Learned estimates of DFT results for known or invented materials (not simulated directly).

Calculations on the Te(101̄0)/Bi₂O₂Se(101) heterojunction, coincidence cell 3 with ML-r2SCAN+rVV10 with HSE06 band edges yield a VBO (film relative to the substrate) of 0.5 eV.
Calculations on the LiCl(100)/K₃AuO(110) heterojunction with ML-r2SCAN+rVV10 with HSE06 band edges yield a VBO (film relative to the substrate) of -4.3 eV.
Calculations on the Te(101̄0)/CdSnAs₂(101) heterojunction with ML-r2SCAN+rVV10 with HSE06 band edges yield a VBO (film relative to the substrate) of 0.2 eV.
With ML-r2SCAN+rVV10 with HSE06 band edges, we obtain for the Na₂O(111)/cubic HfO₂(110) heterojunction a VBO (film relative to the substrate) of -0.2 eV.